Surrogate-model predictions

elemental silicon, carbon interstitial defect adjacent to a lattice vacancy by surrogate HSE -> pairing energy for neutral defects (positive if bound) 3.23 eV
β-trisilicon tetranitride, zirconium at the silicon position adjacent to tantalum at the silicon position by surrogate HSE -> pairing energy for (Ta_{Si}-Zr_{Si})^{-3} from Ta_{Si}^{-1} + Zr_{Si}^{-2} (positive if bound) 0.29 eV
c-boron nitride, fluorine interstitial defect adjacent to silicon at the boron position by ML-estimated HSE -> pairing energy for (Si_{B}-F_{i})^{0} from Si_{B}^{+1} + F_{i}^{-1} (positive if bound) 1.28 eV
aluminium nitride, nickel interstitial defect adjacent to zinc at the aluminum position by ML-estimated HSE -> pairing energy for Fermi level at the conduction band minimum (positive if bound) 0.31 eV
zinc monoxide, indium at the zinc position adjacent to chlorine at the oxygen position by ML-estimated HSE -> pairing energy for (Cl_{O}-In_{Zn})^{+2} from Cl_{O}^{+1} + In_{Zn}^{+1} (positive if bound) -0.79 eV
sphalerite (zinc monosulfide), oxygen interstitial defect adjacent to lithium at the zinc position by ML-estimated HSE -> pairing energy for Fermi level in the middle of the gap (positive if bound) 0.47 eV
monoclinic hafnium(IV) oxide (P21/c), titanium at the hafnium position adjacent to arsenic at the hafnium position by ML-predicted HSE -> pairing energy for (As_{Hf}-Ti_{Hf})^{+1} from As_{Hf}^{+1} + Ti_{Hf}^{0} (positive if bound) 0.26 eV
bixbyite diindium trioxide (Ia-3), yttrium at the indium position adjacent to selenium at the oxygen position by estimated HSE -> pairing energy for (Se_{O}-Y_{In})^{+2} from Se_{O}^{+2} + Y_{In}^{0} (positive if bound) 0.06 eV
3C-SiC (F-43m), C on Si's site next to interstitial Ni by ML-estimated HSE -> pairing energy for (C_{Si}-Ni_{i})^{+2} from C_{Si}^{0} + Ni_{i}^{+2} (positive if bound) 0.95 eV
gallium(III) antimonide, yttrium at the gallium position adjacent to lanthanum at the gallium position by ML-HSE -> pairing energy for (La_{Ga}-Y_{Ga})^{0} from La_{Ga}^{0} + Y_{Ga}^{0} (positive if bound) -0.06 eV
α-aluminum(III) oxide (R-3c), magnesium at the aluminum position adjacent to arsenic at the aluminum position by estimated HSE -> pairing energy for (As_{Al}-Mg_{Al})^{+1} from As_{Al}^{+2} + Mg_{Al}^{-1} (positive if bound) 1.03 eV
indium gallium zinc oxide (P2/m), nitrogen at the oxygen position adjacent to germanium at the gallium position, long-range-ordered alloy by ML-predicted HSE -> pairing energy for neutral defects (positive if bound) 1.6 eV